Output of a DFT surrogate for known or invented materials (not calculations).

cubic Cu6NiPtS8 (F-43m) by ML-r²SCAN -> MFA critical temperature T_c 89 K
monoclinic TiMn4Pd7O24 (C2/m) by ML-r²SCAN -> MFA critical temperature T_c 109 K